Output of a DFT surrogate for possibly hypothetical materials (not calculations).

Within ML-r²SCAN, the Co (0001) surface in P63/mmc is found to have an electron work function of 5.0 eV. AuInGeTe4 in I-4 was studied in ML-HSE, where its predicted energy band gap equals 1.0 eV. Hf12N8Si8Te in R3m was studied in ML-r²SCAN, where its ΔEf equals -1.2 eV atom⁻¹. a BiGaO3/Pb0.5Sr0.5TiO3 heterostructure on a (001) LSAT substrate was studied in an ML model of a dielectric-dependent hybrid + SOC (remark: this method failed a lab check), where its conduction-band offset (Sr0.5Pb0.5TiO3 minus BiGaO3) equals -0.6 eV. Within ML-r²SCAN, the norbergite-type Al3BO6 (010) surface is found to have an ionisation energy of 7.3 eV. Within ML-r²SCAN, the B_Mo + Mo_B antisite pair in Mo2B in I4/mcm (charge: 0) is found to have a formation energy of a close antisite pair of 6.5 eV. Ta3Zn4W6C6N5 in Amm2 was studied in ML-r²SCAN, where its compression modulus equals 288 GPa. K2Mn2Fe4O9 in P-43m was studied in ML-r²SCAN+U, where its predicted energy band gap equals 1.9 eV. KIr(SO4)2 in I212121 was studied in ML-r²SCAN+U, where its compression modulus equals 47 GPa. WMoB2 in I41md was studied in ML-r²SCAN, where its compression modulus equals 345 GPa. Hf2Si3Se in Cmcm was studied in ML-HSE, where its predicted energy band gap equals 0.0 eV. A neutral monovacancy (VPd) in fcc Pd (under palladium-rich conditions) was studied in ML-r²SCAN, where its formation energy E_f equals 1.2 eV.